Estimated by a model fitted to DFT

formula & space group & case & functional & migration barrier [eV] \\
\hline
Si & Fd-3m & Ru migration by the interstitial mechanism, diamond-cubic, charge +1 & ML-estimated hybrid DFT (HSE06) & 1.01 \\